compound; symmetry; method; interband ε2 (0.5 eV)
Y₂CoRu₃Ge₄; No. 115; ML-r2SCAN; 42.5
YbZnH₃; No. 221; ML-r2SCAN; 17.0
ordered Mg₀.₅Zn₀.₅Ir₃; No. 123; ML-r2SCAN; 114
Ag3Ga4; C2/m; ML-r2SCAN; 103
Th₅Ge₃; No. 130; ML-r2SCAN; 84
MgAu₆Al; No. 2; ML-r2SCAN; 91
La₅PtTe₂; No. 55; ML-r2SCAN; 78
Zr₄Ir₂In₅; No. 10; ML-r2SCAN; 57
LaAg₅In₂; No. 1; ML-r2SCAN; 91
Sc₆Ge₂TiSe₃; No. 12; ML-r2SCAN; 30.0
LaNiGa; No. 62; ML-r2SCAN; 63
Zr₄GeTe₅; No. 166; ML-r2SCAN+rVV10; 22.9
Na₂Pd₃AuGe₄; No. 115; ML-r2SCAN; 74
TmTi₂Al₂; No. 147; ML-r2SCAN; 51
YPt₆Cu₆; No. 12; ML-r2SCAN; 90
Ir₃Au; No. 12; ML-r2SCAN; 179
Ti₂Fe₃Pt₁₀; No. 162; ML-r2SCAN; 72
Ba₇CaGa₈Ag₇Ge₁₅; No. 186; ML-r2SCAN; 36.5
Mg₃TaNbZn₄Pd₉; No. 123; ML-r2SCAN; 93
FRh₂Ag₈; No. 71; ML-r2SCAN; 56
RbSc₃Mn₂Sb₂N₂; No. 64; ML-r2SCAN; 17.2
GaPd2Au10; Fmmm; ML-r2SCAN; 78
LaSc₂Sb₃; No. 123; ML-r2SCAN; 8.6
Am₆ZrO₁₂; No. 148; ML-r2SCAN; 11.4
OYAl₃; No. 139; ML-r2SCAN; 39.7
Cu₄Ag₁₂IrRh₃S₃₂; No. 176; ML-r2SCAN; 32.4
Y₅CS₅; No. 139; ML-r2SCAN; 4.09
LaMoAsO; No. 129; ML-r2SCAN; 6.0
TaNi2Au; P4/mmm; ML-r2SCAN; 40.3
V₃FePd₃Pt₂; No. 74; ML-r2SCAN; 84
Sc₃Ni₄Bi; No. 166; ML-r2SCAN; 74
MnCuPdZn; F-43m; ML-r2SCAN; 54